crystal	theory	remark	work of separation W_sep without relaxation [J/m²]
crystalline W3ZrN4/amorphous HfSiO4 stack	ML-r2SCAN	a learned potential made the glass	0.9
largely disordered AlAu/amorphous HfSiO4 stack, with 7 interfacial O atoms per nm²	ML-r2SCAN	a learned potential made the glass	2.6